crystal  symmetry  case  theory  remark  result
a-S0.5Si0.42As0.08  -  -  ML-r2SCAN+rVV10  a learned potential made the glass  formation energy -0.40 eV/atom
KSeH  R3m  at 300 K  ML-r2SCAN+rVV10  -  isotopically pure lattice thermal conductivity 1.47 W/(m K)
In(101)–MoN(10−11) interface  -  -  ML-r2SCAN+rVV10  this method failed a lab check  work of separation 2.09 J/m²
interface of InxGa1−xP (x = 0.3125) with InxAl1−xAs (x = 0.5625), pseudomorphic on InP(001)  -  -  ML-HSE06+SOC  this method failed a lab check  hole barrier from the first layer into the second 0.06 eV
Ti3Se4(10-10) on top of MgO(100)  -  -  ML-r2SCAN+rVV10  this method failed a lab check  work of separation 0.88 J/m²
GaZr4Sn3Te2Se2  Pm  (10-2) surface  ML-RPBE  -  adsorption energy of H by RPBE -0.11 eV
Li3Cu4At16Pd9  C2/m  -  ML-r2SCAN+rVV10  -  shear modulus 10.1 GPa
ScVMn4  F-43m  -  ML-DFT (r2SCAN)  -  formation energy -0.02 eV/atom
MgHfB4(21-30) surface  P6/mmm  -  ML-DFT (r2SCAN)  -  adsorption energy of F by r2SCAN -2.60 eV
Rb2KHoH6  P21/c  neutral H vacancy defect, H-rich  ML-DFT (r2SCAN)  -  formation energy 1.29 eV
NbOCl3  P-421m  -  ML-r2SCAN and r2SCAN+rVV10  -  static dielectric constant 6.9
amorphous Cu89Bi11 oxide  -  -  ML-r2SCAN+rVV10  a learned potential made the glass  density 6.23 g/cm³